These calculated values have been blurred a little, so none is exact.

Approximate HSE06 puts the E_b ((Zn_Al–Cu_i)^{×} formed from Zn_Al′ + Cu_i^{•}, energy released on pairing) for the Cu_i–Zn_Al complex in alpha-Al2O3 (R-3c, #167) (remark: Zn_Al–Cu_i can rearrange into a lower defect) at about 0.90 eV.
For the v_Ga–Mg_Ga complex in GaP (remark: Mg_Ga–v_Ga can rearrange into a lower defect; v_Ga can rearrange into a lower defect), approximate HSE06 gives the E_b ((Mg_Ga–v_Ga)′′′′ formed from Mg_Ga′ + v_Ga′′′, energy released on pairing) as -0.5 eV.
For F on O's site next to a vacancy of O in ZrSiO4 (I41/amd) (remark: the host may rearrange around F_O(-1)), the approximate r2SCAN E_b ((F_O–v_O)′ formed from F_O′ + v_O^{×}, energy released on pairing) is about 1.00 eV.
Turning to the N_O–F_O complex in bixbyite In2O3, the approximate PBE0 E_b ((F_O–N_O)^{×} formed from F_O^{•} + N_O′, energy released on pairing) amounts to 0.90 eV.
The E_b (p-type limit, E_F = E_v, energy released on pairing) that approximate HSE06 assigns to the v_Se–Cl_Se complex in SeZn is about -0.9 eV.
Note on the Lu_Hf–La_Hf complex in monoclinic HfO2 (P2_1/c, #14): E_b ((La_Hf–Lu_Hf)′′ formed from La_Hf′ + Lu_Hf′, energy released on pairing) with approximate HSE06 is -0.6 eV.
For a pair made of a hydrogen interstitial and a vanadium substitutional on silicon in 4H-CSi, the approximate r2SCAN E_b ((vanadium_Si–H_i)′ formed from vanadium_Si^{×} + H_i′, energy released on pairing) is 0.79 eV.
System: the H_i–v_Si complex in low quartz (O2Si); functional: approximate r2SCAN; E_b ((v_Si–H_i)^{×} formed from v_Si′ + H_i^{•}, energy released on pairing): 3.7 eV.
We consider the F_i–O_F complex in α-CaF2 (remark: O_F–F_i(+2) has rearranged away from the named sites; the host may rearrange around O_F(+2)), for which the approximate PBE0 E_b ((O_F–F_i)^{••} formed from O_F^{••} + F_i^{×}, energy released on pairing) is about 1.20 eV.
For a system consisting of the B_N–Al_B complex in h-BN (remark: B_N(+1) may not be converged), the approximate r2SCAN E_b ((Al_B–B_N)^{•} formed from Al_B^{×} + B_N^{•}, energy released on pairing) is 1.92 eV.
The approximate PBE0 number for the E_b ((Sr_La–v_O)′ formed from Sr_La′ + v_O^{×}, energy released on pairing) of Sr on La's site next to a vacancy of O in rhombohedral LaAlO3 (R-3c) is about 0.11 eV.
Approximate HSE06 | the Li_i–Ga_Si complex in α-quartz O2Si (P3_221, #154) (remark: Ga_Si–Li_i can rearrange into a lower defect) | E_b ((Ga_Si–Li_i)^{•} formed from Ga_Si^{×} + Li_i^{•}, energy released on pairing) | about 0.40 eV
The table lists the approximate HSE06 E_b ((Be_Ga–C_O)^{•} formed from Be_Ga′ + C_O^{••}, energy released on pairing) for the C_O–Be_Ga complex in β-Ga2O3 (remark: the host may rearrange around C_O(+2)) as 1.2 eV.
Note that the approximate HSE06 E_b (n-type limit, E_F = E_c, energy released on pairing) for the Y_Hf–Si_Hf complex in tetragonal HfO4Si (I4_1/amd, #141) is -0.60 eV.
